Rough figures, taken from calculations and perturbed at random

When the nearest-neighbour pair of a single B atom replacing Ge and the Sn-on-Ge substitution in zinc-blende SiGe (an ordered alloy) is calculated with approximate HSE06 (remark: B_Ge–Sn_Ge(-1) can rearrange into a lower defect; Sn_Ge(0) can rearrange into a lower defect), the energy gain upon B_Ge(-1) + Sn_Ge(0) → B_Ge–Sn_Ge(-1) is -0.01 eV.

When C substituting for O paired with Zr at an Al site in corundum (Al2O3) is calculated with approximate HSE06, the energy released by the reaction C_O(-1) + Zr_Al(+1) → C_O–Zr_Al(0) is 1.02 eV.

When the 1NN complex of the Y_Zr substitutional defect with substitutional Hf on the Zr site in monoclinic ZrO2 is calculated with approximate HSE06 (remark: the host may rearrange around Y_Zr(+1)), the energy lowering upon pairing, Hf_Zr(0) + Y_Zr(+1) → Hf_Zr–Y_Zr(+1) is 0.11 eV.

We ran approximate HSE06 on Sc on Si's site next to a vacancy of Si in 4H-SiC (remark: Sc_Si–v_Si(-1) can rearrange into a lower defect; Sc_Si–v_Si can rearrange into a lower defect; v_Si can rearrange into a lower defect) and found that its pair binding energy at total charge -1 is 0.23 eV.

We ran approximate HSE06 on a complex of Cl replacing a S atom and F on the S site in 2H-MoS2 (P63/mmc) and found that its binding energy for all-neutral constituents is 0.49 eV.

When one C atom in place of a host Si atom next to a single As atom replacing Si in silicon is calculated with approximate HSE06, the binding energy, neutral complex from neutral partners is -0.11 eV.

When substitutional boron on the silicon sublattice next to a F_i interstitial in α-quartz SiO2 is calculated with approximate HSE06 (remark: B_Si–F_i can rearrange into a lower defect; F_i can rearrange into a lower defect), the binding energy (positive if they attract) (Fermi level at mid-gap) is -1.36 eV.

When the H_i defect and La occupying one Hf site on neighbouring sites in HfO2 (Pca21) is calculated with approximate HSE06, the binding energy (positive if they attract) (between neutral defects) is 4.57 eV.

We ran approximate HSE06 on a nearest-neighbor pair of a hydrogen atom at an interstitial site and a hydrogen interstitial in 2H-WS2 (P63/mmc) and found that its pair binding energy for a Fermi level at mid-gap is 2.5 eV.

We ran approximate HSE06 on a C atom at an interstitial site beside Be at a C site in diamond (C) (remark: Be_C–C_i(0) has rearranged away from the named sites) and found that its binding energy in the neutral charge state is 5.79 eV.

When one C atom in place of a host B atom as a nearest neighbour of a single H interstitial in h-BN (P63/mmc) is calculated with approximate HSE06, the binding energy when E_F lies at mid-gap is 2.08 eV.

When a nearest-neighbor pair of the Zr vacancy and Ta in place of one Hf atom in HfZrO4 (Pc) (an ordered alloy) is calculated with approximate HSE06 (remark: some electrons of Ta_Hf–v_Zr(-7) may be the host's own; Ta_Hf–v_Zr(-7) may not be converged; Ta_Hf–v_Zr can rearrange into a lower defect; some electrons of Ta_Hf(-3) may be the host's own; v_Zr can rearrange into a lower defect), the charge-conserving binding energy for Ta_Hf(-3) + v_Zr(-4) → Ta_Hf–v_Zr(-7) is -1.2 eV.

We ran approximate HSE06 on Si replacing a Ga atom beside Ga on the Zn site in crystalline InGaZnO4, with Ga and Zn ordered in rows and found that its binding energy (positive if they attract) (between neutral defects) is -0.03 eV.

When Al at a site normally held by Ga as a nearest neighbour of interstitial H in wurtzite GaN (P63mc) is calculated with approximate HSE06, the binding energy associated with Al_Ga(0) + H_i(+1) → Al_Ga–H_i(+1) is -0.09 eV.

We ran approximate HSE06 on a V_O vacancy next to a H_i interstitial in β-Ga2O3 (C2/m) (remark: the atom fills the vacancy) and found that its binding energy for E_F pinned at the conduction band's bottom is 0.75 eV.

We ran approximate HSE06 on the first-neighbour pair formed by Mg occupying one Ga site and a vacancy on the Ga sublattice in zinc-blende GaAs (remark: Mg_Ga–v_Ga can rearrange into a lower defect; v_Ga can rearrange into a lower defect) and found that its binding energy (positive if they attract) (Mg_Ga(-1) + v_Ga(-2) → Mg_Ga–v_Ga(-3)) is -0.28 eV.